| formula | space group | functional | result |
|---|---|---|---|
| Ba3ScS4Cl | Pnma | ML-r2SCAN+rVV10 | distance to the next conduction band 0.02 eV |
| RbTa4PtIO16 | P312 | ML-r2SCAN shifted to the HSE06 gap | estimated onset above band gap 0.297 eV |
| Au2O(TeO3)2 | Pba2 | ML-r2SCAN+rVV10 and r2SCAN | mean longitudinal polar phonon 52.8 meV |
| Rh2InGa2 | I222 | ML-r2SCAN | interband ε2 (5 eV) 11.1 |